Machine-learning estimates, not calculations

| compound | symmetry | case | method | result |
|---|---|---|---|---|
| 4H-SiC | P63mc | Al on C's site next to B on Si's site | estimated HSE06 | complex binding energy for Al_C′ + B_Si′ -> (Al_C-B_Si)′′ (energy cost of separating the pair) 0.12 eV |
| zinc-blende GaP | F-43m | Na on Ga's site next to Si on P's site | estimated HSE06 | complex binding energy for EF at the CBM (energy cost of separating the pair) -1.15 eV |
| θ-aluminum oxide | C2/m | beryllium–iodine defect pair (Be_Al–I_O) | ML-predicted HSE06 | complex binding energy for EF at the CBM (energy cost of separating the pair) 1.14 eV |
| tetragonal rutile tin dioxide | - | silicon–nitrogen defect pair (Si_O–N_i) | surrogate HSE06 | complex binding energy for Si_O^•••• + N_i^• -> (Si_O-N_i)^••••• (energy cost of separating the pair) 2.04 eV |
| monoclinic gallium(III) oxide | - | nickel–oxygen defect pair (Ni_i–O_i) | ML-HSE06 | complex binding energy for Ni_i^•• + O_i^× -> (Ni_i-O_i)^•• (energy cost of separating the pair) 0.3 eV |
| monoclinic zirconium dioxide | - | tin–carbon defect pair (Sn_Zr–C_i) | ML-predicted HSE06 | complex binding energy for Sn_Zr^× + C_i^× -> (Sn_Zr-C_i)^× (energy cost of separating the pair) 0.56 eV |
| monoclinic HfO2 | P21/c | interstitial Cr next to interstitial N | estimated HSE06 | complex binding energy for Cr_i′ + N_i′′′ -> (Cr_i-N_i)′′′′ (energy cost of separating the pair) -0.11 eV |
| aluminum arsenide | - | calcium–niobium defect pair (Ca_Al–Nb_Al) | ML-predicted HSE06 | complex binding energy for Ca_Al′ + Nb_Al^•• -> (Ca_Al-Nb_Al)^• (energy cost of separating the pair) 0.8 eV |
| gallium nitride | - | aluminum–zirconium defect pair (Al_Ga–Zr_Ga) | ML-predicted HSE06 | complex binding energy for Al_Ga^× + Zr_Ga^• -> (Al_Ga-Zr_Ga)^• (energy cost of separating the pair) 0.01 eV |
| cubic Y2O3 | Ia-3 | Be on Y's site next to Ge on Y's site | ML-estimated HSE06 | complex binding energy for Be_Y^× + Ge_Y^• -> (Be_Y-Ge_Y)^• (energy cost of separating the pair) 0.8 eV |
| α-quartz SiO2 | P3221 | B on Si's site next to Fe on Si's site | surrogate HSE06 | complex binding energy for B_Si^× + Fe_Si^• -> (B_Si-Fe_Si)^• (energy cost of separating the pair) 0.73 eV |
| silicon | - | gold–cobalt defect pair (Au_Si–Co_i) | ML-predicted HSE06 | complex binding energy for Au_Si′ + Co_i^• -> (Au_Si-Co_i)^× (energy cost of separating the pair) 1.04 eV |
| hafnon (hafnium silicate) | - | nitrogen–titanium defect pair (N_O–Ti_Hf) | ML-HSE06 | complex binding energy for neutral pair from neutral constituents (energy cost of separating the pair) 0.31 eV |
| h-boron nitride | P6_3/mmc | aluminum–titanium defect pair (Al_B–Ti_B) | surrogate HSE06 | complex binding energy for Al_B′ + Ti_B′ -> (Al_B-Ti_B)′′ (energy cost of separating the pair) 0.57 eV |
| zinc oxide | - | arsenic–hydrogen defect pair (As_O–H_i) | ML-estimated HSE06 | complex binding energy for neutral pair from neutral constituents (energy cost of separating the pair) 2.01 eV |
| hexagonal lanthana | P-3m1 | hafnium–sulfur defect pair (Hf_La–S_O) | ML-HSE06 | complex binding energy for Hf_La^• + S_O^× -> (Hf_La-S_O)^• (energy cost of separating the pair) 0.63 eV |
| IGZO (InGaZnO4) | P2/m, no. 10 | complex formed by a boron substitutional on zinc and a tungsten substitutional on gallium, chemically ordered alloy | ML-estimated HSE06 | complex binding energy for EF at midgap (energy cost of separating the pair) -0.42 eV |
| zircon-type ZrSiO4 | - | sulfur–vacancy defect pair (S_O–V_Zr) | ML-estimated HSE06 | complex binding energy for neutral pair from neutral constituents (energy cost of separating the pair) 5.54 eV |
| diamond (carbon) | - | germanium–antimony defect pair (Ge_C–Sb_C) | ML-predicted HSE06 | complex binding energy for EF at the CBM (energy cost of separating the pair) -2.87 eV |
| indium phosphide | - | arsenic–yttrium defect pair (As_In–Y_In) | ML-predicted HSE06 | complex binding energy for neutral pair from neutral constituents (energy cost of separating the pair) 0.22 eV |